Estimates, from a fitted model

For each compound: ML-estimated electrical resistivity [μΩ cm]; ML-estimated Debye θ [K]; ML-estimated thermal conductivity [W/(m K)]; ML-estimated volume per atom [Å³]; ML-estimated modulus of elasticity [GPa]
intermetallic Zr₂ZnPt | 97 255 10.3 18.63 132
Rh2GeC | 86 325 12.9 12.55 190
intermetallic Fe₀.₉Mn₀.₁ | 26.0 437 35.7 12.03 201
intermetallic Yb₃Fe₃Bi₇ | 173 152 3.38 25.0 64
DySi2Os3 | 123 343 10.8 15.68 260
FePdSi | 129 346 6.2 13.09 176
GdIr3O | 105 257 10.2 15.17 231
titanium nickel oxide (Ti₆Ni₁₆O₇) | 207 398 4.08 10.79 203
ytterbium silicide (Yb₅Si₃) | 125 227 1.83 24.2 83
intermetallic Ce₁₁Al₉Pd₄ | 109 223 2.94 24.6 74
intermetallic TbZnGa | 44.8 334 20.2 20.3 140
TaSiCo | 167 477 9.1 13.30 347
intermetallic Fe₅Al | 29.7 446 31.9 12.08 194
intermetallic Sm₀.₉Dy₀.₁ | 129 162 6.7 33.0 50.0
V2Te2P | 205 252 3.18 20.0 81
molybdenum cerium palladium carbide (Mo₄Ce₂Pd₃C₃) | 95 309 11.2 15.05 176
barium iodide (Ba₃I) | 88 115 7.7 51.6 18.7
La0.5Sm0.5 | 84 154 10.2 35.0 44.8
hafnium gallium carbide (Hf₂GaC) | 29.9 393 30.0 16.01 247
intermetallic In₂Sn (Fd3̄m) | 21.7 121 35.1 27.3 23.9
TiNiAs | 193 385 5.3 13.70 190
vanadium scandium silicide (V₁₀.₂Sc₀.₈Si₈) (Pnma) | 131 655 7.7 13.60 282
intermetallic SmCo₀.₁₂Ni₀.₆₈Bi₂.₀₃ | 90 185 9.2 25.0 77
Pr3Rh4Sb13 (Pm-3n) | 139 252 5.2 24.2 113